Estimates, from a fitted model

For each compound: ML-estimated band gap [eV]; ML-estimated static dielectric constant ε_s
Li2ZnSiS4: 3.96, 7.4
SrCa3(CO3)4: 6.75, 9
Ca0.94Hg0.06S: 4.14, 11
Ca3In0.1Tl1.9N4: 1.33, 20
Na4Hg(GeSe3)2: 2.20, 11
NbRb3S4: 3.18, 7.4
AlTlS2: 2.74, 25
NaAl0.04Ce0.96P2Se6: 1.86, 11
Na2SrSiS4: 4.33, 10
K3BAs2: 1.96, 9
C2/c GdIO4: 4.26, 13
Sb2FTe2: 0.73, 65
Mg0.06SrZn1.94Sb2: 0.23, 21
K3Sb2AsSe11: 1.64, 13
Co0.6Zn0.4TiO3: 2.25, 21
La0.96FeO2.76Te0.24: 1.54, 23
H0.6Zn0.4Ge1.8Ga0.2N3: 3.43, 9
ZnHg2.94Cd0.06S2Cl4: 2.58, 12
K4Cl2O: 3.30, 7.7
AgBTe2: 2.11, 10
NbO0.89N0.2Br0.8: 1.00, 12
CsScTe2: 1.78, 13
BiBr2.88Cl0.12: 2.59, 13
Cd0.52Mg0.48Se: 2.80, 8.0